These calculated values have been blurred a little, so none is exact

approximate HSE06 run on polar orthorhombic HfO2, C_O-Mg_Hf complex finished: binding energy (positive if they attract) (Fermi level at mid-gap) = 3.05 eV